Formula	Space group	Theory	Result
Y2Mn2Te5	C2/m	ML-DFT-r2SCAN	r2SCAN electronic dielectric constant 10
BeAl₂As₂Te	No. 156	ML-DFT-HSE06	high-frequency relative permittivity 7.9
Pr₂Sn₂GeO₇	No. 113	ML-DFT-r2SCAN	high-frequency relative permittivity 4.6
Mg₂Zn₂Ta₂Se₉	No. 165	ML-DFT-r2SCAN	r2SCAN electronic dielectric constant 10
Bi(SO₃)F	No. 11	ML-DFT-HSE06	high-frequency relative permittivity 3.4
Y₂ScAs₃Se₉	No. 4	ML-r2SCAN and r2SCAN+rVV10	high-frequency relative permittivity 10
RaIn₂F₈	No. 12	ML-DFT-r2SCAN	r2SCAN electronic dielectric constant 2.6
Cs₂MgAgPbCl₁₀	No. 166	ML-DFT-r2SCAN	r2SCAN electronic dielectric constant 4.0
TiV6SiO18	I212121	ML-HSE06, on the structure from r2SCAN+U	high-frequency relative permittivity 4.0
MgNi₄O₈	No. 166	ML-r2SCAN+U and HSE06	high-frequency relative permittivity 6.2
CaSn7Ge16Se24	R3m	ML-DFT-r2SCAN	r2SCAN electronic dielectric constant 23
Ba₂FeTaO₆ (barium iron tantalate)	No. 225	ML-DFT-HSE06	high-frequency relative permittivity 4.9
ordered Hf₀.₅Zr₀.₅O₂	No. 115	ML-DFT-r2SCAN	r2SCAN electronic dielectric constant 4.9
CuSiS₂	No. 122	ML-DFT-HSE06	high-frequency relative permittivity 6.7
CdMn(SeO₃)₂	No. 14	ML-r2SCAN+U and HSE06	high-frequency relative permittivity 3.4
La₃TmSe₆	No. 36	ML-r2SCAN and r2SCAN+rVV10	high-frequency relative permittivity 6.4
LiPr2SbO6	P21/c	ML-DFT-HSE06	high-frequency relative permittivity 3.8
Ba₄Ta₂O₉	No. 189	ML-DFT-r2SCAN	r2SCAN electronic dielectric constant 3.7
AcNbO₄	No. 14	ML-DFT-HSE06	high-frequency relative permittivity 4.3
BeHgSi₂P₄	No. 82	ML-DFT-r2SCAN	r2SCAN electronic dielectric constant 10
KNp₄O₁₂	No. 12	ML-r2SCAN+U and HSE06	high-frequency relative permittivity 4.3
BaTiAg₂Te₃P₄S₇	No. 1	ML-DFT-HSE06	high-frequency relative permittivity 7.8
ZnInAlO₄	No. 59	ML-DFT-HSE06	high-frequency relative permittivity 3.5
AlTi₃Ge₃O₁₂N	No. 146	ML-DFT-r2SCAN	r2SCAN electronic dielectric constant 4.7